Estimates for ideal, clean interfaces

{"formula": "I4/mmm ZrAl3(101) on Fm-3m HgPo(110)", "xc": "ML-estimated r2SCAN+rVV10", "work per unit area to separate the interface into two free surfaces [J m-2]": 1.85}